| Compound | Functional | Remark | Interface separation energy [J m-2] |
|---|---|---|---|
| CdCN₂(011̄2)/trigonal SiO₂(101̄0) junction | ML-r2SCAN+rVV10 | this method failed a lab check | 2.03 |
| Fe₃Al(110)/PdCoO₂(011̄2) junction | ML-r2SCAN+rVV10 | this method failed a lab check | 3.02 |
| CdTe(110)/SnNb₂O₆(100) junction | ML-r2SCAN+rVV10 | this method failed a lab check | 0.25 |
| DyCl₃(010)/HfGeTe₄(010) junction | ML-r2SCAN+rVV10 | this method failed a lab check | 0.15 |
| TiN(100)/ZnGeAs₂(100) junction | ML-r2SCAN+rVV10 | this method failed a lab check | 0.95 |
| CaMg₂N₂(0001)/CdTe(110) junction | ML-r2SCAN+rVV10 | this method failed a lab check | 0.47 |
| P63/mmc Cr2AlC(10-10) on F-43m BAs(110) | ML-r2SCAN+rVV10 | this method failed a lab check | 1.41 |
| Pm-3m Ti3AlN(110) on F-43m TiCoSb(100) | ML-r2SCAN+rVV10 | this method failed a lab check | 3.93 |
| TaB₂(101̄1)/tetragonal ZrO₂(101) junction | ML-r2SCAN+rVV10 | this method failed a lab check | 1.48 |
| TiN(100)/SrTiO₃(110) junction | ML-r2SCAN+rVV10 | this method failed a lab check | 1.24 |
| Cu(100)/SrNb₂O₆(101) junction | ML-r2SCAN+rVV10 | this method failed a lab check | 0.86 |
| Ta₂O₅(110)/MgO(100) junction | ML-r2SCAN+rVV10 | this method failed a lab check | 1.13 |
| TiB(101)/SnO₂(101) junction, coincidence cell 2 | ML-r2SCAN+rVV10 | this method failed a lab check | 5.18 |
| LaB₆(111)/Bi₂TeO₆(010) junction, coincidence cell 2 | ML-r2SCAN+rVV10 | this method failed a lab check | 2.39 |
| cubic ZnS(110)/TaB₂(101̄2) junction | ML-r2SCAN+rVV10 | this method failed a lab check | 2.04 |
| YB₄(110)/Fe₂B(001) junction | ML-r2SCAN+rVV10 | this method failed a lab check | 4.08 |
| SrTe(100)/Cu₂CdSnS₄(001) junction | ML-r2SCAN+rVV10 | this method failed a lab check | 0.61 |
| C2/m TaSb2(10-1) on R3m InGaZnO4(11-20) | ML-r2SCAN+rVV10 | this method failed a lab check | 0.67 |
| ScPd₃(110)/CuInS₂(110) junction | ML-r2SCAN+rVV10 | this method failed a lab check | 2.17 |
| Ta(110)/Co₂B(101) junction | ML-r2SCAN+rVV10 | this method failed a lab check | 5.41 |
| Nb₃Si₂(100)/ScCl₃(0001) junction | ML-r2SCAN+rVV10 | this method failed a lab check | 0.79 |
| La₂O₂S(0001)/LaMg(111) junction | ML-r2SCAN+rVV10 | this method failed a lab check | 1.31 |
| CdBr₂(0001) [4H polytype]/PtSi(101) junction, coincidence cell 2 | ML-r2SCAN+rVV10 | this method failed a lab check | 0.35 |
| ZnAl₂O₄(110)/LiAlSi(110) junction | ML-r2SCAN+rVV10 | this method failed a lab check | 1.69 |
| Cmce LaOS(201) on Pnma SrV2O6(100) | ML-r2SCAN+rVV10 | this method failed a lab check | 0.54 |
| CuAl(112̄)/NiS(112̄0) junction | ML-r2SCAN+rVV10 | this method failed a lab check | 2.16 |
| cubic NbN(100)/InSe(0001) (P6̄m2) junction | ML-r2SCAN+rVV10 | this method failed a lab check | 0.68 |
| MoC(101̄0)/KLuS₂(0001) junction | ML-r2SCAN+rVV10 | this method failed a lab check | 0.47 |
| Sb₂Se₃(100)/SiB₃(110) junction | ML-r2SCAN+rVV10 | this method failed a lab check | 1.47 |
| I41/a CaWO4(001) on Pnma NiSi(001), fit 2 | ML-r2SCAN+rVV10 | this method failed a lab check | 1.13 |
| cubic C(100)/Pd(100) junction | ML-r2SCAN+rVV10 | this method failed a lab check | 4.88 |
| Zr₃Si(100)/cubic ZrO₂(110) junction | ML-r2SCAN+rVV10 | this method failed a lab check | 2.43 |